LaSeO4 (P21/c) by ML-r2SCAN shifted to the HSE06 gap => refractive index n (λ → ∞) 1.89
potassium sulfate (010) deposited on zinc thioaluminate (100) by ML-r2SCAN+rVV10 => interface dipole Δ -1.84 eV
Zr5Bi3O (P42/mmc) by ML-r2SCAN => total density of states (TDOS) at EF 0.587 per eV per atom
TlLiS (Pnma) by ML-r2SCAN => reflectivity below the band gap 0.214
V3SeBr4Cl3 (Cm) by ML-r2SCAN+U+rVV10 shifted to the HSE06 gap => estimated E_onset − Eg 0.064 eV
ScAsO (Pnma) by ML-r2SCAN => universal anisotropy 2.18
SrCa2Bi2 (I4/mmm) by ML-r2SCAN+rVV10 shifted to the HSE06 gap => no(589 nm) 4.12
titanium carbide (100) deposited on vanadium aluminum carbide (0001), lattice match 2 by ML-r2SCAN+rVV10 => minimum interfacial distance 2.09 angstrom
ZrTiIr (Imma) by ML-r2SCAN (remark: probably metallic, and in good metals electrons carry most of the heat) => κ_min 0.90 W m⁻¹ K⁻¹
Ca6HfO8 (Fm-3m), Na substituting for Ca by ML-r2SCAN, against HSE06's band edges => min(ET − EV, EC − ET) for the deepest defect level 1.10 eV
Sr6ZrO8 (Fm-3m), at T = 300 K by ML-r2SCAN => anharmonic phonon linewidth as a percentage of phonon frequency (weighted by heat capacity) 2.81
Ga2Bi3Te3Pd2Au2 (P4mm) by ML-r2SCAN => reflectivity for light of wavelength 633 nm 61.5 %
LiErBe2B2O7 (P-3m1) by ML-r2SCAN => κ_min 1.93 W m⁻¹ K⁻¹
zinc monoantimonide (100) contacted by Ni3Sn4(100) by ML-r2SCAN+rVV10 with HSE06 band edges (remark: this method failed a lab check) => hole barrier height 0.05 eV
TeO3 (R3c) by ML-r2SCAN => elastic stiffness constant C13 71 GPa
Ti4Cu2Pd3 (C2/m) by ML-r2SCAN => resistivity–mean free path product along the worst axis 27.2 ×10⁻¹⁶ Ω m²